Calculated results with some random noise added

cubic Sc2O3 (space group Ia-3), N on O's site next to Si on Sc's site / approximate HSE / pairing energy for N_O^••• + Si_Sc^• ⇌ (N_O–Si_Sc)^•••• (positive = bound): 1.45 eV
ordered Hf0.5Zr0.5O2 (space group Pc), W–vacancy defect pair (W_Hf–V_Hf), ordered mixed crystal / approximate HSE (remark: W_Hf–v_Hf(-4) may not be converged; W_Hf–v_Hf can rearrange into a lower defect; a level of W_Hf–v_Hf may be missing) / (-3/-4) level relative to the valence band maximum: 4.19 eV